Within ML-DFT (r2SCAN), monoclinic Ca2B2O5 (dicalcium diborate) in No. 14 is found to have a mean electron mass of 0.6 electron masses.
Within ML-DFT (r2SCAN), BaGa2O2 in P63/mmc is found to have a mean electron mass of 0.3 electron masses.
Within ML-DFT (r2SCAN), tetragonal Mn3Zn20Cd2Se25 in No. 128 is found to have a mean electron mass of 0.17 electron masses.
TiSiTe3 in R-3 was studied in ML-r2SCAN+rVV10, where its mean electron mass equals 1.4 electron masses.